Machine-learned estimates follow: all values approximate what the named method would give, and none is a calculation or measurement. Some random noise has been added.

Q: What is the estimated r2SCAN+rVV10 relaxed separation work for a film of Al3Sc(111) on B-ended aluminium diboride-structured HfB2(0001) with an amount of carbon equivalent to 3/4 ML at the interface (remark: this method has passed no lab check, and failed one on pairs that react)? A: about 2.08 J m⁻².
For the binding energy Eb (energy released on pairing) for neutral defects for a Ba–As defect pair (Ba_Ge–As_Si) in zinc-blende Si₀.₅Ge₀.₅ (atomically ordered alloy), the estimated HSE06 value is about 2.4 eV.
As for germanium-site tin adjacent to a vanadium interstitial in zinc-blende SiGe (No. 216, alloy in an ordered configuration), the pair binding energy (neutral pair from neutral constituents, > 0 is attractive) with estimated HSE06 comes out at 0.2 eV.
Note that the estimated HSE06 E_bind for neutral pair from neutral constituents (energy cost of separating the pair) for P substituting for La adjacent to a missing La atom in hexagonal lanthanum oxide is 4.4 eV.
Estimated r2SCAN relaxed work of separation (impurity left on the energetically preferred surface) for Ir(111) on rhombohedral MoB2-structured MoB2(10-14) with a sheet density of 7.1e14 hydrogen atoms per cm² trapped beneath the film (remark: not checked against measurements): 2.2 J m⁻².
With estimated r2SCAN, the segregation energy per dopant atom for the As_Si substitutional defect at the junction of Lu and Si(100) (remark: an idealized interface) is about -1.2 eV.
Evaluating the interfacial work of separation for Tl(0001) deposited over magnesium at 0.22 monolayer coverage on molybdenum disilicide-structured MoSi2(001) (remark: this method has passed no lab check, and failed one on pairs that react) with estimated r2SCAN+rVV10 gives 1.55 J m⁻².
Applied to an extra lithium atom between lattice sites at the interface of a-Sc2O3 on Si3Ge(001) (remark: an idealized interface; a learned potential made the glass), estimated r2SCAN gives the bulk-to-interface transfer energy (dopant energy at the best interface site minus that in the semiconductor) as about -2.00 eV.
Next is the Ta_i defect at the junction of HfSi and SiGe(100) (remark: an idealized interface), where estimated r2SCAN puts the segregation energy at -2.9 eV.
